Values estimated by a neural network (not calculations):

With ML-HSE06, we obtain for amorphous S82Ta9Sr5Ti4 oxide (remark: a learned potential made the glass) an estimated energy gap including band tails of 4.56 eV.